Surrogate-model predictions

Fd-3m YRh2(110) on F-43m SiC(110) / ML-estimated r2SCAN+rVV10 (remark: this method failed a lab check: work of separation) / work of interfacial separation 3.9 J m⁻²